Neither calculated nor measured, every value below is a machine-learned model's estimate of what the named method would find. Some random noise has been added.

For a defect pair of a Ta interstitial and a P-on-S substitution in 2H-molybdenum disulfide (P6_3/mmc, no. 194), we find the ML-HSE06 binding energy of the complex (neutral pair from neutral constituents, positive = bound) to be 2.1 eV.
Checked the ML-HSE06 Eb for neutral pair from neutral constituents (> 0 is attractive) for the complex formed by a vacant oxygen site and a zinc atom occupying a germanium lattice site in quartz-type GeO2 and got about 4.3 eV.
With the ML-HSE06 functional, the complex binding energy for neutral defects (energy cost of separating the pair) for a lithium–sulfur defect pair (Li_i–S_As) in cubic boron arsenide (F-43m) works out to 0.7 eV.
When the Au_Al-B_i associate in alpha-alumina is treated with ML-HSE06, the pairing energy for neutral pair from neutral constituents (energy cost of separating the pair) is 8.05 eV.
The short answer is that the ML-HSE06 pair binding energy for neutral defects (> 0 is attractive) for Al on Zn's site next to interstitial O in wurtzite ZnO (P63mc) is 1.5 eV.
For the F–Te complex (F_i–Te_Se) in 2H-WSe2, the ML-HSE06 binding energy of the complex for neutral pair from neutral constituents (> 0 is attractive) is about 0.59 eV.
In the case of a nearest-neighbor Ag(i)–Te(Se) pair in 2H-tungsten diselenide, the E_bind (positive = bound) for neutral defects from ML-HSE06 is -0.11 eV.
In ML-HSE06, the binding energy associated with the 1NN complex of a single tantalum adatom with the cobalt adatom in ML WSe2 (remark: all defects neutral) is about 2.69 eV.
Our ML-HSE06 estimate of the E_bind for neutral defects (positive if bound) for a Hf–Cr defect pair (Hf_Cd–Cr_i) in zinc blende cadmium telluride is about 1.3 eV.
Using ML-HSE06, we find that the Eb (energy cost of separating the pair) for neutral defects for substitutional As on the Al site paired with substitutional Mn on the La site (As(Al)–Mn(La)) in rhombohedral perovskite LaAlO3 is about 1.5 eV.
Note that the ML-HSE06 pairing energy for neutral defects (isolated defects minus complex) for Cd-site Ge next to Cd-site Hf in zinc-blende CdTe (F-43m) is 0.2 eV.
Note that the ML-HSE06 binding energy for neutral pair from neutral constituents (isolated defects minus complex) for interstitial Ru next to interstitial Zr in zinc-blende AlAs (F-43m) is 1.6 eV.
The binding energy (> 0 is attractive) for neutral pair from neutral constituents for the (O_i–Ga_B) defect complex in zinc-blende boron monoarsenide, according to ML-HSE06, is about 0.8 eV.
Based on ML-HSE06, the E_b (positive if bound) for neutral pair from neutral constituents for a substitutional Cd impurity at the Si site next to a substitutional B impurity at the Si site in β-Si₃N₄ is estimated at 1.11 eV.
For reference, the ML-HSE06 E_b (positive if bound) for neutral pair from neutral constituents for the Mn(i)-Al(i) complex in gallium monoarsenide is 1.7 eV.
